{"compound": "cubic NaCl(100) deposited on hexagonal NiAs(10-11)", "method": "ML-r2SCAN+rVV10", "remark": "this method failed a lab check", "interfacial work of separation [J/m2]": 0.54}
{"compound": "Pbcn Rh2O3(010) on R-3c GaF3(10-14)", "method": "ML-r2SCAN+rVV10", "remark": "this method failed a lab check", "interfacial work of separation [J/m2]": 2.11}
{"compound": "hexagonal VB2(10-11) deposited on orthorhombic Bi2S3(100)", "method": "ML-r2SCAN+rVV10", "remark": "this method failed a lab check", "interfacial work of separation [J/m2]": 0.82}
{"compound": "P4/mmm MnAl(001) on P63mc InN(0001)A", "method": "ML-r2SCAN+rVV10", "remark": "this method failed a lab check", "interfacial work of separation [J/m2]": 3.32}
{"compound": "rhombohedral MoS2(0001) deposited on cubic ZnSe(110)", "method": "ML-r2SCAN+rVV10", "remark": "this method failed a lab check", "interfacial work of separation [J/m2]": 0.23}
{"compound": "Pnma Ir3Si4(100) on I41/amd HfSiO4(100)", "method": "ML-r2SCAN+rVV10", "remark": "this method failed a lab check", "interfacial work of separation [J/m2]": 1.29}
{"compound": "P63/mmc La(0001) on P4/mmm CuAu(110), fit 3", "method": "ML-r2SCAN+rVV10", "remark": "this method failed a lab check", "interfacial work of separation [J/m2]": 2.86}
{"compound": "orthorhombic MgTe2O5(001) deposited on cubic InP(110)", "method": "ML-r2SCAN+rVV10", "remark": "this method failed a lab check", "interfacial work of separation [J/m2]": 0.36}
{"compound": "orthorhombic Ca2Sn(100) deposited on orthorhombic ScAlN2(010) [wurtzite (10-10)]", "method": "ML-r2SCAN+rVV10", "remark": "this method failed a lab check", "interfacial work of separation [J/m2]": 1.55}
{"compound": "trigonal Ta2N(0001) deposited on monoclinic CuNbO3(021)", "method": "ML-r2SCAN+rVV10", "remark": "this method failed a lab check", "interfacial work of separation [J/m2]": 3.58}
{"compound": "hexagonal TaSi2(10-10) deposited on cubic PmPo(100)", "method": "ML-r2SCAN+rVV10", "remark": "this method failed a lab check", "interfacial work of separation [J/m2]": 1.98}
{"compound": "Pna21 BeSiN2(010) on P6/mmm YCu5(0001), fit 2", "method": "ML-r2SCAN+rVV10", "remark": "this method failed a lab check", "interfacial work of separation [J/m2]": 2.52}
{"compound": "trigonal Te(10-10) deposited on monoclinic Ca3WO6(10-1)", "method": "ML-r2SCAN+rVV10", "remark": "this method failed a lab check", "interfacial work of separation [J/m2]": 0.46}
{"compound": "cubic AcH2(111) deposited on cubic C(100)", "method": "ML-r2SCAN+rVV10", "remark": "this method failed a lab check", "interfacial work of separation [J/m2]": 3.01}
{"compound": "Pbam Y4C5(110) on Fm-3m Pb(100), fit 2", "method": "ML-r2SCAN+rVV10", "remark": "this method failed a lab check", "interfacial work of separation [J/m2]": 1.32}
{"compound": "R3m InSe(0001) on R-3m PdCoO2(0001)", "method": "ML-r2SCAN+rVV10", "remark": "this method failed a lab check", "interfacial work of separation [J/m2]": 1.98}